Estimates, from a fitted model

Table. ML-estimated high-frequency relative permittivity.
TiH2Se3 | 8.6
CsZnF3 | 2.22
CuWF6 | 2.77
As3Ru | 19.7
Co12Br2O13 (P21/c) | 5.1
Ba8Ca(BN2)6 | 4.13
V0.9Fe0.1Br4 (P21/c, #14) | 4.66
Na4ZrF8 | 1.88
Ge0.75Si0.25F4 | 1.78
NiMn0.8Ba0.2F6 | 2.69
KYbTe2 | 6.4
Dy2CoCrO6 | 4.99
Rb2Mg3CoGe3Se11 | 5.1
Al0.12Ga0.38In0.425Cd0.075P | 8.9
KBaF3 | 2.02
NdV2PO8 | 3.73
Ce4N2O3 (Pnnm, #58) | 6.8
Hf0.91Y0.09O1.9 | 4.40
Ga0.7Cr1.3ZnSe4 | 7.8
Ge0.9Si0.1O2 | 2.94
Na4Hf2Cd2FeS9 | 5.4
BeSeO4 (Pnma) | 2.73
Sr0.06Pb0.94F2 | 3.17
copper strontium tin selenide (SrCu2SnSe4) | 7.7